Surrogate-model predictions:

Al0.1875Ga0.8125Sb/In0.4375Al0.5625As0.125Sb0.875 on Al0.6875Ga0.3125Sb(001)
functional: ML-HSE06 with spin–orbit coupling
remark: this method failed a lab check
hole barrier from Al0.1875Ga0.8125Sb into In0.4375Al0.5625As0.125Sb0.875: 0.15 eV